Machine-learning estimates, not calculations

Compound; Theory; Remark; Separation work [J m-2]
hcp Tl(0001) on hexagonal Ti5Si3(10-11); estimated r2SCAN+rVV10; -; 1.81
Fm-3m Rh(111) on Cmcm KCuO2(110); estimated r2SCAN+rVV10; this method failed a lab check: work of separation; 1.27
fcc Al(100) on monoclinic Ga2Se3(010); estimated r2SCAN+rVV10; this method failed a lab check: work of separation; 0.82
fcc Ag(110) on orthorhombic NiGe(101); estimated r2SCAN+rVV10; -; 1.96